Rough figures, taken from calculations and perturbed at random

monoclinic HfO₂, Hᵢ–S_O complex by approximate HSE06 (remark: a level of S_O–H_i may be missing) -> binding energy (positive if they attract) (S_O(0) + H_i(-1) → S_O–H_i(-1)) 0.61 eV